the junction between BaxPb1−xHfO3 (x = 0.5) and SrZrxHf1−xO3 (x = 0.75) on a (001) LaAl0.25Sc0.75O3 substrate was studied in an ML model of a dielectric-dependent hybrid + SOC (remark: this method failed a lab check), where its valence band offset (Ba0.5Pb0.5HfO3 relative to SrZr0.75Hf0.25O3) equals 0.96 eV. V_Mg^{×} in Mg4AgAu (C2/m, #12) (Mg-rich) was studied in ML-DFT-r2SCAN, where its energy of formation equals 0.81 eV. Within ML-r²SCAN with HSE06 band edges, CaAl2 on F-terminated diamond(111) (remark: this method failed a lab check) is found to have an n-type barrier height of 0.56 eV. Al_P in InAl2P3 (Cc, #9) was studied in ML-r²SCAN with HSE06 band edges (remark: further charges may be stable), where its (-/0) defect level above the top of the valence band equals 1.31 eV.